Predictions of a model fitted to DFT:

compound; theory; specific interface energy γi [J m-2]
WC on O-terminated diamond(001); ML-r2SCAN; -0.22